Estimated by a model fitted to DFT

Task: estimate the ML-HSE06 result for the Cl-on-C substitution and Cl at a site normally held by C on neighbouring sites in 4H-SiC (remark: shallow levels aren't counted).
Answer: ε(+3/+2) referenced to the valence band edge 1.49 eV

Q: What does estimated HSE06 give for a barium atom occupying a hafnium site next to sodium on the hafnium site in monoclinic HfO2 [P21/c] (remark: shallow levels aren't counted)?
A: The position of the -3/-5 level above the VBM is 2.68 eV.